Formula & Space group & Theory & Result \\
\hline
cubic Ba$_{6}$PoO$_{8}$ & Fm-3m & ML-r2SCAN & formation energy -2.54 eV per atom \\
orthorhombic CuPd$_{6}$Sc$_{5}$ & Immm & ML-r2SCAN & shear modulus 32.1 GPa \\